Learned estimates of DFT results for known or invented materials (not simulated directly).

formula	space group	case	method	remark	result
IrAl₄Ge	I4₁/amd, no. 141	-	ML-DFT-r2SCAN	-	reflectivity for light of wavelength 450 nm 52.0 %
BaZnAlF₇	P2/c, no. 13	-	ML-DFT-r2SCAN	-	θ_D 368 K
Mg6Sc4TiSn9MoPd	C2	-	ML-DFT-r2SCAN	-	wavelength of the reflectance dip 512 nm
Be(0001) on TiN(001) (rock salt structure)	-	-	ML-r2SCAN+rVV10	this method failed a lab check	adhesion energy W_ad (capped at twice the metal's surface energy) 1.55 J m-2
AgSc₅Te₈	F-43m, no. 216	-	ML-DFT-r2SCAN	-	electron polaron stabilization energy 21 meV
1:2 ordered perovskite Ba₃NiNb₂O₉	-	-	ML-DFT-r2SCAN	-	modulus of elasticity 214 GPa
CaRh₂Ga₂	Cc, no. 9	-	ML-DFT-r2SCAN	-	largest principal plasma frequency 2.47 eV
RbTlO₂	R-3m, no. 166	T/K = 300	ML-DFT-r2SCAN	-	c-axis phonon thermal conductivity k_ph 3.03 W/m-K
MgHfCr2Bi2	I-42d	-	ML-DFT-r2SCAN	-	bulk modulus 64 GPa
SrAgGaZn	R3m, no. 160	-	ML-DFT-r2SCAN	-	optical dielectric constant (real part, 633 nm) -7.5
BaRa₂Li₃Cu₃Cl₁₈	Ama2, no. 40	-	ML-DFT-r2SCAN	-	spacing between the uppermost valence band and the next one of like spin 0.009 eV
Y₅Cu	P4/mmm, no. 123	-	ML-DFT-r2SCAN	-	universal anisotropy factor A_U 0.40
RbCuMgS₂	Cmme, no. 67	-	ML-DFT-r2SCAN	-	E_bind of the hole polaron 94 meV
Ni₃SiSe₆	Cmc2₁, no. 36	-	ML-DFT-HSE06	-	maximum local magnetic moment 0.99 Bohr magnetons
LiRhI₄	P2/m, no. 10	-	ML-r2SCAN+rVV10 shifted to the HSE06 gap	-	α_dir(589 nm) 10.2 per μm
TiRh6Cu	P63mc	-	ML-DFT-r2SCAN	-	reflectivity for light of wavelength 633 nm 71.2 %
ordered LaAu₂In₀.₅Al₁.₅	P-4m2, no. 115	-	ML-DFT-r2SCAN	-	unscreened intraband plasma energy 4.87 eV
orthorhombic CoP	-	-	ML-DFT-r2SCAN	-	magnon bandwidth 290 meV
Ca₂NCl	Cm, no. 8	-	ML-DFT-r2SCAN	-	electron polaron stabilization energy 106 meV
Ba₃La(BO₃)₃	R-3, no. 148	T/K = 300	ML-DFT-r2SCAN	-	c-axis phonon thermal conductivity k_ph 1.10 W/m-K
TlHoTe₂	P2/m, no. 10	-	ML-r2SCAN+rVV10	-	hole DOS mass m_dh 0.260 m0
C6H13F2TiO2PtS	P-1	-	ML-r2SCAN+SOC	-	spin splitting ΔE_VB 0.00 meV
ScFeCO	P63mc	-	ML-r2SCAN, of the electrons alone, at long wavelengths	-	optical birefringence 0.914
Ba₅In₂Se₈	Cmcm, no. 63	point defect Ba_Se, growth conditions giving the lowest defect formation energy	ML-r2SCAN with HSE06 band edges	further charges may be stable	E_f(q = +1, E_F = E_VBM) 1.57 eV